Machine-learning estimates, not calculations

crystal; symmetry; case; functional; remark; result
SiC; -; +2 state of interstitially diffusing Cu, 3C; ML-r2SCAN; -; diffusion barrier 1.98 eV
Hf0.5Zr0.5O2 in hafnia's polar orthorhombic form, with Hf and Zr in alternate (001) planes; -; first-neighbour pair formed by La occupying one Hf site and As occupying one Zr site; ML-HSE06; shallow levels aren't counted; location of ε(0/-2) above the valence band edge 3.64 eV
tetragonal SrTiO3; I4/mcm; first-neighbour pair formed by the Li interstitial and a single Mg atom replacing Sr; surrogate HSE06; -; neutral binding energy 0.2 eV
wurtzite GaN; P63mc; substitutional Na on the Ga sublattice paired with a N_i interstitial; surrogate HSE06; -; binding energy (Fermi level at the conduction band's bottom) 0.03 eV
bulk 2H-MoS2; -; Hf_Mo-P_S complex; estimated HSE06; -; charge-neutral pair binding energy 0.4 eV
β-Ga2O3; -; Mo atom occupying a Ga site beside B in place of one Ga atom; estimated HSE06; shallow levels aren't counted; transition level above valence band (+1/0) 3.19 eV
wurtzite AlN; -; Nb_Al substitution paired with Te on the N site; estimated HSE06; -; stabilization energy of the pair in Nb_Al(+2) + Te_N(+1) → Nb_Al–Te_N(+3) -0.69 eV
o-HfO2; Pca21; Ni substituting for Hf as a nearest neighbour of a vacancy left by a missing O atom; ML-predicted HSE06; shallow levels aren't counted; -3/-4 charge-state transition energy above the VBM 5.58 eV